Estimates, from a fitted model

Columns: ML-estimated H_V [HV]; ML-estimated enthalpy of formation [eV/atom]; ML-estimated Debye temperature [K]; ML-estimated volume per atom [Å³]; ML-estimated shear modulus [GPa]
GdNi4Au = 483, -0.35, 312, 14.3, 64
SmMoSi2 = 822, -0.67, 389, 18.0, 76
Nb5.26Co7.74 = 1369, -0.18, 385, 13.4, 80
FeZr = 511, -0.19, 391, 16.3, 65
ZrTeNi6 = 466, -0.39, 330, 13.4, 62
Mn2.15Ni0.5Rh4.5B2 = 739, -0.41, 366, 12.0, 88
AgNiPS3 = 252, -0.36, 239, 18.7, 21.4
PdN = 725, 0.27, 348, 11.5, 57
KInGe = 230, -0.26, 207, 30, 17.9
SnAg5 = 233, -0.02, 201, 17.9, 24.9
Pt0.99Co0.0048Ni0.0752S2 = 297, -0.37, 256, 18.1, 36.5
Li3CeP2 (P-3m1) = 414, -1.13, 432, 17.7, 42.3
Mn2FeB2 = 1427, -0.37, 658, 9.0, 127
Mn2Ba2O7 = 433, -2.36, 314, 14.8, 27.7
Zn0.75Cd0.25GeP2 = 1009, -0.24, 401, 21, 46.5
Mn3Ga9Si = 526, -0.20, 358, 15.5, 55
Os0.64Pt0.36 = 430, 0.07, 401, 14.3, 202
HfTi2Ni2Pd2As4 = 555, -0.74, 315, 15.7, 55
Ta3P2 = 1179, -0.80, 349, 15.7, 110
NiMnFeAs (Fm-3m) = 373, -0.25, 272, 12.9, 37.5
Zr1.33Ti0.67O4 = 940, -3.59, 585, 11.3, 89
SrTmCsO3 = 489, -3.07, 320, 18.0, 46.2
MoPd4 = 284, -0.09, 325, 14.6, 77
SbSeAu = 264, -0.14, 168, 25, 19.1